Estimated by a model fitted to DFT

Task: estimate the ML-predicted DFT-HSE06 result for the As–Mn complex (As_C–Mn_i) in diamond (carbon).
Answer: pairing energy ((As_C–Mn_i) (q = +3) formed from As_C (q = +1) + Mn_i (q = +2), positive means attraction) -1.64 eV